These notes report only estimates from a machine-learned model of what the named methods would give, not calculations or measurements. Some random noise has been added.

Within the ML-predicted r2SCAN approximation, the bulk-to-interface transfer energy (dopant energy at the best interface site minus that in the semiconductor) for one Ag atom in an interstitial position at the junction of Ca5Ge3 and Si(001) (remark: an idealized interface) takes the value -2.0 eV.
Within ML-predicted r2SCAN, the work of separation after relaxation for the W(110)/ZrN(001) (rock salt structure) interface after the addition of F impurities at 9.5e14 cm⁻² (remark: not checked against measurements) comes to 0.43 J/m².
What does ML-predicted r2SCAN give for the minimum segregation energy (interface minus semiconductor interior, at the most favourable site) of IrSi on Si(110) with the Hf_i defect at the interface (remark: an idealized interface)? -2.7 eV.
The ML-predicted r2SCAN value of the interface segregation energy (referenced to the dopant inside the semiconductor, negative if the best interface site attracts it) for a single B interstitial at the interface between HfRh (relaxed from COD 1522742) and Si(001) (remark: an idealized interface) is -3.0 eV.
At the ML-predicted HSE06 level, the neutral-pair binding energy (positive when the pair is more stable than its separate neutral parts) for vanadium on the Si sublattice with the Mo_i defect as its nearest neighbour in silicon is 2.16 eV.
The ML-predicted r2SCAN prediction for the work of separation (relaxed, with the impurity staying on whichever surface gives the lower energy) of the Cr(110)/rock salt-type NbN(110) interface after the addition of H at an areal density of 3.1 nm^-2 (remark: not checked against measurements) is 3.29 J/m².
The ML-predicted r2SCAN+rVV10 work of separation (relaxed separated slabs minus the joined interface, per unit area, with the impurity on its preferred side) for the Co(0001)-on-Ta2O5(100) (B-type pentoxide structure) interface carrying B at 2.5 atoms per nm² (remark: this method failed a lab check: a work of adhesion's change between two substrates) is 1.2 J/m².
Within ML-predicted r2SCAN, the relaxed separation work for the interface between AgMg(110) and rhombohedral MoB2-type MoB2(10-14) containing O at an areal density of 10.7 nm^-2 (remark: not checked against measurements) comes to 1.76 J/m².
For the Y-on-Si substitution with O at an interstitial site as its nearest neighbour in silicon, the association energy (energy released on pairing, with all species neutral) at the ML-predicted HSE06 level of theory is 1.0 eV.
For a system consisting of the Ag(111)/MoO2(010) (tugarinovite structure) interface after the addition of S impurities at 8.4e14 cm⁻² (remark: this method has passed no lab check, and failed one on pairs that react), the ML-predicted r2SCAN+rVV10 separation energy per unit area (after relaxation, impurity kept on the side that minimizes the energy) is 0.5 J/m².
For a single O interstitial in the first coordination shell of La at a site normally held by Si in SiGe, ordered as zinc blende (the real alloy is random), the ML-predicted HSE06 binding energy (drop in energy from two distant neutral defects to one neutral pair) is about 1.30 eV.
For a complex of an interstitial N atom and the Ti_Ge substitutional defect at nearest-neighbour separation in germanium, the defect-pair binding energy (all species neutral, positive for attraction) expected from ML-predicted HSE06 is 2.1 eV.
The neutral binding energy (referenced to the two isolated neutral defects, positive if pairing is favoured) that ML-predicted HSE06 assigns to an extra Al atom between lattice sites immediately neighbouring one Au atom in place of a host Ge atom in SiGe is 2.2 eV.
Next is the B-on-Si substitution at the interface that Si(110) forms with LaGe (relaxed from COD 7222537) (remark: an idealized interface), where ML-predicted r2SCAN puts the segregation energy per atom (most stable interface position minus a position inside the semiconductor) at -0.9 eV.
